Estimated by a model fitted to DFT

We ran ML-predicted r2SCAN+rVV10 on fcc Co(100) deposited on orthorhombic GeAsSe(001) (remark: this method failed a lab check: work of separation) and found that its work of separation (WoS) is 2.03 J m-2.
When Pbcm TlF(001) on R-3m CsICl2(11-20) is calculated with ML-predicted r2SCAN+rVV10, the work of separation (WoS) is 0.26 J m-2.
We ran ML-predicted r2SCAN+rVV10 on cubic YZn(110) deposited on ferroelectric orthorhombic ZrO<sub>2</sub>(110) (remark: this method failed a lab check: work of separation) and found that its work of separation (WoS) is 2.75 J m-2.
When rhombohedral NiCl<sub>2</sub>(0001) deposited on cubic C(100) is calculated with ML-predicted r2SCAN+rVV10, the work of separation (WoS) is 0.66 J m-2.
When CsCl-type PrHg(110) deposited on TaN(10-10) (P-62m) is calculated with ML-predicted r2SCAN+rVV10, the work of separation (WoS) is 3.31 J m-2.
When δ-Ni<sub>2</sub>Si(001) deposited on monoclinic ScTaO<sub>4</sub>(110) is calculated with ML-predicted r2SCAN+rVV10 (remark: this method failed a lab check: work of separation), the work of separation (WoS) is 1.38 J m-2.
When P6422 TaSi2(10-10) on Pnma LaScO3(100) is calculated with ML-predicted r2SCAN+rVV10 (remark: this method failed a lab check: work of separation), the work of separation (WoS) is 1.81 J m-2.
When NiAl(110) bonded to BaSO<sub>4</sub>(100) is calculated with ML-predicted r2SCAN+rVV10 (remark: this method failed a lab check: a work of adhesion's change between two substrates), the interfacial cleavage energy is 0.49 J m-2.
When Heusler Co<sub>2</sub>MnSn(100) deposited on kesterite Cu<sub>2</sub>ZnGeTe<sub>4</sub>(001) is calculated with ML-predicted r2SCAN+rVV10 (remark: this method failed a lab check: work of separation), the work of separation (WoS) is 2.45 J m-2.
When cubic Mo<sub>3</sub>Ga(100) deposited on TaN(11-20) (P-6m2) is calculated with ML-predicted r2SCAN+rVV10, the work of separation (WoS) is 4.96 J m-2.
We ran ML-predicted r2SCAN+rVV10 on orthorhombic Si<sub>2</sub>N<sub>2</sub>O(110) deposited on cubic BAs(110) and found that its work of separation (WoS) is 1.83 J m-2.
We ran ML-predicted r2SCAN+rVV10 on hexagonal Mg(0001) deposited on cubic K<sub>2</sub>Pt(110) (remark: this method failed a lab check: work of separation) and found that its work of separation (WoS) is 1.12 J m-2.